Surrogate-model predictions for known or invented materials (not first-principles results):

formula; symmetry; system; theory; remark; result
Fm-3m Na2S(111) on P-3m1 Ba5Ta4O15(0001); -; -; ML-r²SCAN+rVV10 with HSE06 band edges; -; valence offset (film less substrate) 1.93 eV
Ti2MoIn; P4/mmm; (001) surface; ML-RPBE; -; adsorption energy of S by RPBE -3.22 eV
crystalline Ag3Ti/a-HfSiO4; -; -; ML-DFT-r2SCAN; "a learned potential made the glass; this method failed a lab check"; effective work function 4.17 eV
Cu9Hf4Mg9Ta2; Immm, orthorhombic; -; ML-DFT-r2SCAN; -; predicted band gap 0.00 eV